This document contains no calculations or measurements, only machine-learned estimates of what each named method would give. Some random noise has been added.

In the ML-estimated HSE06 description of the Hf interstitial held at a cluster of four N substituted next to a vacancy in Si (Fd-3m), the interstitial detachment energy (cost of moving the added interstitial far from the cluster, all species neutral) is about 1.2 eV.
In ML-estimated HSE06, the defect-pair binding energy (all species neutral, positive for attraction) associated with the first-neighbour pair formed by Fe occupying one Si site and a single In atom replacing Ge in SiGe, ordered as zinc blende (the real alloy is random) is about -0.1 eV.
The ML-estimated HSE06 result for the binding energy (separated minus paired, all defects neutral) of Zn on the Ge sublattice with Se on the Si sublattice as its nearest neighbour in SiGe, ordered as zinc blende (the real alloy is random) is 2.3 eV.
For a system consisting of Ge (Fd-3m) with Hf occupying one Ge site sitting right next to Pd at an interstitial site, the ML-estimated HSE06 defect binding energy (pair and separate parts all uncharged, positive means bound) is 1.3 eV.
With the ML-estimated HSE06 functional, the neutral-state binding energy for a single H interstitial adjacent to Mo at an interstitial site in silicon works out to 1.3 eV.
If ML-estimated HSE06 is used for the defect in germanium made by adding interstitial N to a vacancy whose nearest neighbours include three In, the resulting neutral-interstitial binding energy is about 3.44 eV.
